| crystal | symmetry | method | Poisson coefficient |
|---|---|---|---|
| Ca3Si3PRu6Se2 | P3m1 | ML-DFT (r2SCAN) | 0.283 |